Estimates, from a fitted model

ML-estimated forbidden gap [eV]:
Sn0.85V0.15O2: 3.2
Cu2CdGeS3.9Se0.1: 2.0
monoclinic HfP3I13N2 (space group P2_1, monoclinic): 2.0
Ba2Ti11Sn3Se24S6: 0.29
monoclinic H0.75O0.25CCl2 (space group P2_1/c, monoclinic): 4.7
LiSnI3: 2.0
triclinic TaBi3O7 (space group P-1, triclinic): 2.7
LaSc0.8In2.2S6: 1.3
Cs2Zn0.15Hg2.85Se4: 2.0
AlSb0.24As0.76: 1.7
AgBS2: 3.4
CoH2WO5: 2.9
CsSr2Br5 (space group I4/mcm): 6.0
EuScNaS3: 2.1
Rb0.8Ag0.2LiS: 3.3
Sb2Se0.62S2.38: 1.5